Approximate values from a learned model for known or invented materials (not calculations):

Crystal; Theory; Remark; Density ρ [g cm⁻³]
melt-quenched amorphous SiO2–Nb2O5 (96.4 mol% SiO2, 3.6 mol% Nb2O5); ML-r2SCAN+rVV10; a learned potential made the glass; 2.35
melt-quenched amorphous SiO2–WO3–P2O5 (60.7 mol% SiO2, 27 mol% WO3, 12.4 mol% P2O5); ML-r2SCAN+rVV10; a learned potential made the glass; 3.28
melt-quenched amorphous SiO2–HfO2–Ta2O5 (46.9 mol% SiO2, 38.9 mol% HfO2, 14.3 mol% Ta2O5); ML-r2SCAN+rVV10; a learned potential made the glass; 5.77
melt-quenched amorphous MgO–TiO2–B2O3 (56 mol% MgO, 29.7 mol% TiO2, 14.3 mol% B2O3); ML-r2SCAN+rVV10; a learned potential made the glass; 3.12
melt-quenched amorphous SiO2–GeO2–BaO (58 mol% SiO2, 28 mol% GeO2, 14 mol% BaO); ML-r2SCAN+rVV10; a learned potential made the glass; 3.25
a-Fe64Si3P33 (at.%); ML-r²SCAN; a learned potential made the glass; 6.59
melt-quenched amorphous SiO2–B2O3–P2O5–HfO2 (68.3 mol% SiO2, 15.2 mol% B2O3, 6.7 mol% P2O5, 9.8 mol% HfO2); ML-r2SCAN+rVV10; a learned potential made the glass; 2.61
amorphous Nb48Ti27S25 oxide; ML-r2SCAN+rVV10; a learned potential made the glass; 3.80
melt-quenched amorphous HfO2–Y2O3–TiO2 (66.3 mol% HfO2, 12.4 mol% Y2O3, 21.3 mol% TiO2); ML-r2SCAN+rVV10; a learned potential made the glass; 7.62
amorphous Hf66Al19Ni15 oxynitride with 50% N; ML-r2SCAN+rVV10; a learned potential made the glass; 8.67
melt-quenched amorphous HfO2–SiO2–Al2O3 (80.6 mol% HfO2, 17.3 mol% SiO2, 2 mol% Al2O3); ML-r2SCAN+rVV10; a learned potential made the glass; 8.05
melt-quenched amorphous TeO2–P2O5–HfO2 (84.7 mol% TeO2, 5.8 mol% P2O5, 9.5 mol% HfO2); ML-r2SCAN+rVV10; a learned potential made the glass; 5.54